LaNiAuAl2 (I-4m2); ML-r2SCAN meta-GGA; DOS at the Fermi level (SOC included): 0.73 per eV per atom
ScPd$_{6}$Cu$_{5}$ (No. 65); ML-r2SCAN meta-GGA; CIELAB lightness L*: 80.6